Estimated by a model fitted to DFT

Q: What does estimated r2SCAN+rVV10 give for FeAs$_{2}$(101) with a ZrSi$_{2}$(010) overlayer (remark: this method failed a lab check: work of separation)?
A: The work of separation per unit area is 3.02 J m⁻².